Machine-learning estimates, not calculations

According to surrogate HSE06, Fe at an Al site next to Ga replacing an Al atom in theta-Al2O3 in C2/m (remark: shallow levels aren't counted) has a +2/+1 level, VBM-referenced of 0.14 eV. At the ML-estimated HSE06 level, a nearest-neighbor pair of a Ga_i interstitial and substitutional Ta on the Ga sublattice in alpha-GaN (remark: shallow levels aren't counted) shows a thermodynamic charge transition level (+3/+2) from the valence band of 2 eV. According to surrogate r2SCAN, W on Si moving with a neighbouring V_Si [0] in 4H-SiC has a migration energy of 5.2 eV. According to surrogate HSE06, the Br_N-S_N pair in BN in F-43m has a E_B (neutral) of 0.16 eV. At the ML-predicted r2SCAN level, the +2 state of interstitial Be atoms in litharge-type SnO shows a migration barrier of 0.74 eV. According to ML-HSE06, the S vacancy and Cl on the S sublattice on neighbouring sites in 2H-WS2 in P63/mmc has an equilibrium binding energy at mid-gap of 0.32 eV. According to estimated r2SCAN, vacancy-mediated P_C (V_C partner) in rock-salt TaC has an energy barrier for diffusion (excluding formation) of 4.96 eV. According to ML-predicted r2SCAN, Ge in interstitial configuration with charge +2 in zinc-blende BAs has a migration energy of 1.94 eV. At the ML-HSE06 hybrid DFT level, interstitial vanadium next to a zirconium dopant on a copper site in Cu2O in Pn-3m shows a binding energy of the complex ((Zr_{Cu}-vanadium_{i})••• from Zr_{Cu}• + vanadium_{i}••, isolated defects minus complex) of -0.85 eV. According to estimated r2SCAN, Pt on interstitial sites in charge state 0 in MgO (rock-salt) has a hopping barrier for long-range diffusion of 0.86 eV. According to surrogate HSE06 hybrid DFT, a complex of substitutional silver and vanadium at an interstitial site in Si has a binding energy for Ag_Si¹⁻ + vanadium_i⁰ ⇌ (Ag_Si–vanadium_i)¹⁻ (> 0 is attractive) of 1.91 eV. At the ML-predicted HSE06 level, a complex of tellurium on the oxygen site and yttrium on the titanium site in anatase (TiO2) shows a binding energy (positive if they attract) (Te_O(+8) + Y_Ti(-1) → Te_O–Y_Ti(+7)) of 0.93 eV. According to ML-estimated HSE06 hybrid DFT, the complex formed by vanadium on the Si site and a vacant Ge site in zincblende Si0.5Ge0.5 (ordered alloy) has an E_b for vanadium(Si)^0 + Va(Ge)^0 ⇌ (vanadium(Si)-Va(Ge))^0 (energy released on pairing) of 1.25 eV. According to estimated r2SCAN, mobile interstitial Co with charge +3 in GaAs (zinc-blende) has a hopping barrier for long-range diffusion of 1.03 eV. At the ML-estimated r2SCAN level, As migration by the interstitial mechanism in LaAlO3 in R-3c (rhombohedral, charge -1) shows a long-range migration barrier of 0.99 eV. According to ML-estimated HSE06, interstitial Cl next to interstitial O in cubic In2O3 has a neutral-state association energy of 0.37 eV. According to ML-predicted HSE06, Al occupying one Ge site and the Cu-on-Ge substitution side by side in rutile GeO2 has a binding energy (positive if they attract) (between neutral defects) of 0.83 eV. According to ML-estimated HSE06, W on Sr's site next to interstitial H in tetragonal SrTiO3 in I4/mcm (remark: shallow levels aren't counted) has a +5/+4 thermodynamic level (from VBM) of 1.87 eV. At the ML-predicted HSE06 level, one Ca atom in place of a host Si atom paired with As occupying one Si site at nearest-neighbour distance in β-Si3N4 shows a complex binding energy for total charge -3 of -0.57 eV. At the ML-estimated HSE06 level, boron replacing a molybdenum atom next to a copper atom occupying a molybdenum site in 2H-MoS2 in P63/mmc (remark: shallow levels aren't counted) shows a transition level above valence band (-2/-3) of 0.99 eV. According to ML-predicted HSE06, the Si_O-V_O pair in orthorhombic Si2N2O (remark: shallow levels aren't counted) has a location of ε(+3/+2) above the valence band edge of 0.24 eV. At the surrogate HSE06 level, vacancy-mediated Te_Se (V_Se partner) in charge state -2 in ZnSe (zinc-blende) shows a hopping barrier for long-range diffusion of 2.71 eV. At the surrogate HSE06 level, Be at a Ca site beside a B atom occupying a Ca site in fluorite CaF2 shows a defect-pair binding energy for B_Ca(-1) + Be_Ca(0) → B_Ca–Be_Ca(-1) of 1.31 eV. According to surrogate HSE06, a complex of As at an O site and W substituting for Hf in monoclinic HfO2 has a binding energy (positive if they attract) (As_O(-1) + W_Hf(-1) → As_O–W_Hf(-2)) of 0.76 eV. According to ML-predicted HSE06, the Si_In substitutional defect and a single W atom replacing In on neighbouring sites in CuAu-I ordered InGaAs2 (an ordered alloy) has a complex binding energy for total charge +3 of -0.47 eV. At the ML-estimated HSE06 level, the Re_Ga-V_Zn pair in crystalline InGaZnO4, with Ga and Zn ordered in rows (remark: shallow levels aren't counted) shows a +2/+1 thermodynamic level (from VBM) of 1.96 eV. At the ML-r2SCAN level, the Te_O–V_O complex [0] in SnO2 in P42/mnm (rutile) shows a migration barrier of 3.11 eV. According to estimated HSE06, Mn substituting for Y next to substitutional Na on the Y sublattice in cubic Y2O3 has a binding energy associated with Mn_Y(+1) + Na_Y(-1) → Mn_Y–Na_Y(0) of 1.04 eV. At the surrogate HSE06 level, the C_O-N_i pair in α-quartz SiO2 (remark: shallow levels aren't counted) shows a charge transition level (+3/+2) below the conduction band minimum of 7.28 eV. At the surrogate HSE06 level, Al on Hf's site next to interstitial K in HfZrO4 in Pc (an ordered alloy) shows a binding energy in the neutral charge state of 5.22 eV. According to ML-HSE06, W_i^+2 in zinc-blende InP has a migration energy of 1.26 eV. According to surrogate HSE06, the Sn_Zr-O_i complex in monoclinic ZrO2 in P21/c has a binding energy, neutral complex from neutral partners of -0.01 eV.